Learned estimates of DFT results.

Crystal; Symmetry; Method; Result
Ag₅ZnSb₆; Pbcm, orthorhombic; ML-DFT (r2SCAN); ε″ (interband, 1 eV) 43.0
Nb2ZnCu3; P63/mmc; ML-DFT (r2SCAN); cohesive energy 4.36 eV/atom